Rough figures, taken from calculations and perturbed at random

| Compound | Symmetry | Case | Theory | Remark | Result |
|---|---|---|---|---|---|
| monoclinic HfO2 | - | W replacing a Hf atom beside a Si atom occupying a Hf site | approximate HSE06 | - | transition level for +3/+2 relative to the VBM 0.28 eV |
| HfZrO4 | Pc | strontium at a hafnium site beside a Sc_Hf substitution, an ordered alloy | approximate HSE06 | the host may rearrange around Sc_Hf–Sr_Hf(+2); the host may rearrange around Sc_Hf–Sr_Hf(+1) | +2/+1 charge-state transition energy above the VBM 0.61 eV |
| diamond cubic Si | - | 1NN complex of Au substituting for Si with the P_Si substitutional defect | approximate HSE06 | - | position of the +1/0 level above the VBM 0.33 eV |